A fitted model's guesses for known or invented materials:

glassy Si9As19Se43S29 by ML-HSE06 hybrid DFT (remark: a learned potential made the glass) → predicted E_g (without band tails) 2.57 eV
amorphous LaSiScOx (La:Si:Sc = 44:35:21) by ML-r2SCAN meta-GGA (remark: a learned potential made the glass) → predicted band gap including tail states 4.41 eV
amorphous Si82Ta18 oxynitride with 16% N by ML-r2SCAN meta-GGA (remark: a learned potential made the glass) → predicted band gap including tail states 2.73 eV
glassy Sn25Ga12Te52Se11 by ML-r²SCAN+D3 (remark: a learned potential made the glass) → predicted E_g (without band tails) 1.07 eV
glassy Ge28Si30Te37Se5 by ML-HSE06 hybrid DFT (remark: a learned potential made the glass) → predicted E_g (without band tails) 1.51 eV
glassy Si34Te66 by ML-r²SCAN+D3 (remark: a learned potential made the glass) → predicted E_g (without band tails) 1.37 eV
amorphous Si50La45Mg5 oxynitride with 27% N by ML-r2SCAN meta-GGA (remark: a learned potential made the glass) → predicted band gap including tail states 3.27 eV
amorphous Ge23Sb10S52Te15 by ML-HSE06 hybrid DFT (remark: a learned potential made the glass) → predicted E_g (without band tails) 2.30 eV